a (211)-oriented K3Pr3Te2O12 surface (space group Ia-3d, #230) was studied in ML-GGA-PBEsol, where its surface energy equals 1.10 J/m2.